Learned estimates of DFT results for materials that may not exist (not simulated directly):

When Al0.1875Ga0.8125As/Cd0.375Mg0.625Se on In0.25Ga0.75As(001) is calculated with ML-HSE06 + SOC (remark: this method failed a lab check), the CBM of the second layer relative to the first layer is -0.05 eV.
We ran ML-r2SCAN meta-GGA on the (010) face of orthorhombic Y₃Au₃Ga₈ (Immm, #71) and found that its E_vac − EF is 4.20 eV.
When P42/nmc ZrO2(001) on Fm-3m LiI(110) is calculated with ML-r2SCAN+rVV10 (remark: this method failed a lab check), the work of separation W_sep is 0.63 J/m2.
When amorphous Zr77Mo11Mg12 is calculated with ML-r2SCAN meta-GGA (remark: a learned potential made the glass), the mass density is 6.29 g/cm3.
We ran ML-r2SCAN+rVV10 on the (110) face of orthorhombic Tm₃O₄Cl (Cmcm, #63) (remark: 4f levels left out) and found that its IP is 6.19 eV.
We ran ML-r2SCAN meta-GGA on tetragonal BaNbAs (P4/nmm, #129) and found that its bulk modulus B is 33.0 GPa.
We ran ML-r2SCAN+rVV10 with HSE06 band edges on cadmium(0001) in contact with disilicon dinitride oxide (010) and found that its Ec − EF at the interface is 4.14 eV.
When Mn4NiRhAlGe (Pmm2) is calculated with ML-r2SCAN meta-GGA, the unscreened plasma frequency is 2.93 eV.